Values estimated by a neural network.

ML-r2SCAN+rVV10 gives Cs₂SrCdI₆ (space group R3, no. 146) an effective mass of electrons of 0.48 m0. ML-r2SCAN+rVV10 gives KAsF₆ (space group R-3, no. 148) an effective mass of electrons of 0.88 m0. ML-r2SCAN+U+rVV10 gives RbNiIrCl6 (space group P312) an effective mass of electrons of 18.1 m0. ML-r2SCAN+rVV10 gives KNaMg2H2F4 (space group P4/mmm) an effective mass of electrons of 0.72 m0. ML-r2SCAN gives Sc₃CuSiS₇ (space group P6₃, no. 173) an effective mass of electrons of 1.04 m0. ML-r2SCAN+U predicts that La2MgPtO6 (space group C2/m) has an effective mass of electrons of 1.33 m0. ML-r2SCAN+rVV10 gives SrPb2Cl6 (space group R-3m) an effective mass of electrons of 0.67 m0. ML-r2SCAN predicts that MgB₂C₂ (space group Pbcm, no. 57) has an effective mass of electrons of 0.52 m0.